## ZnCo12Cu3NiPd3 (Cm, #8)
ML-DFT (r2SCAN) results
predicted VBM–CBM gap: 0.00 eV

## Ca3Mn2Ge3F22 (P1)
ML-r2SCAN+rVV10 results
bulk modulus K: 36.5 GPa

## Sn3Ag3Ga8 (Immm, #71), (011) surface
ML-DFT (PBEsol) results
surface energy σ: 0.62 J/m2

## rhodium(111)/single-layer gallium telluride junction
ML-r2SCAN+rVV10 results
rigid work of separation: 1.46 J/m2

## Dy2Pd2Cd (P4/mbm, #127), (110) surface
ML-DFT (r2SCAN) results
electron work function: 3.74 eV

## CaGeO3 (calcium metagermanate) (Pmma, #51), V_Ca×, Ca-rich conditions
ML-r2SCAN+rVV10 results
ΔE_f: 10.20 eV

## NiC2N4H2 (nickel hydrogencyanamide) (Pnnm, #58)
ML-DFT (r2SCAN) results
m_h*: 1.87 m₀

## Ag2TeO4 (Fd-3m), (111) surface
an ML model of the study of adsorption in HSE06+D4 (starting from r2SCAN's structures) results
HSE06-D4 adsorption energy of OH: 1.46 eV

## amorphous 72.1SiO2·19.3HfO2·7.1GeO2·1.5La2O3
ML-r2SCAN with HSE06's shift results
remark: a learned potential made the glass; this method failed a lab check
predicted optical band gap (Tauc): 6.32 eV

## Ti2GaAl4Ge (C2/m), Ti and Al on each other's sites, charge: 0
ML-DFT (r2SCAN) results
defect formation energy E_form of a closely spaced antisite pair: 1.79 eV

## La2MgSi2 (P4/mbm, #127), Mg–Si antisite pair, charge: 0
ML-DFT (r2SCAN) results
defect formation energy E_form of a closely spaced antisite pair: 1.60 eV

## fcc platinum(110) on top of hexagonal InGaO3(0001)
ML-r2SCAN+rVV10 with HSE06 band edges results
remark: this method failed a lab check
n-SBH: 0.65 eV

## Fr3PbHg2F9 (P-3m1), (10-11) surface, from the bulk band edges
ML-DFT (r2SCAN) results
IP: 5.13 eV

## LiRa2Pt (Fm-3m, #225)
ML-DFT (r2SCAN) results
formation energy from the elements: -0.41 eV per atom

## Sr3Si2O7 (P2_1/c, #14)
ML-r2SCAN+rVV10 results
modulus of rigidity: 42.1 GPa

## orthorhombic BaB2Se6(001)/cubic carbon(100)
ML-r2SCAN+rVV10 with HSE06 band edges results
VBM of BaB2Se6 relative to C: 0.36 eV